# Output of a DFT surrogate for possibly hypothetical materials (not calculations)

At the ML-r²SCAN shifted to the HSE06 gap level, cubic Ba₆NpO₈ (space group No. 225) shows an efficiency of an ideal solar cell 0.5 μm thick by direct absorption of 5.7 %.
At the ML-r²SCAN level, rhombohedral Mg₂RuAg₃ (space group No. 166) shows a resistivity times mean free path along worst axis of 17.5 ×10⁻¹⁶ Ω m².
At the ML-r²SCAN level, monoclinic Ba₃BiAs (space group No. 14) shows a r2SCAN gap without the coupling of 0.83 eV.
According to ML-r²SCAN, orthorhombic Sr₃Ag₂O₃ (space group No. 63) has an interband ε2 (5 eV) of 2.89.